crystal; space group; theory; result
Ba32OTe31; R3m, #160; ML-r2SCAN+rVV10 shifted to the HSE06 gap; α at 589 nm (direct transitions only) 0 per μm
ZnClSe; Cm, #8; ML-r2SCAN shifted to the HSE06 gap; ideal solar cell efficiency η (thickness L = 0.5 μm, direct absorption) 6 %
Rh6In5Al; Cmmm, #65; ML-r2SCAN; lateral contraction ratio ν 0.33
CdMg3Te4; P-43m, #215; ML-r2SCAN+rVV10 and r2SCAN; second-order elastic constant C12 35 GPa